Estimated by a model fitted to DFT

Crystal & Functional & Work of separation [J/m²] \\
\hline
hexagonal SrPd$_5$(0001) on β-Ta$_2$N(0001) & estimated r2SCAN+rVV10 & 5.66 \\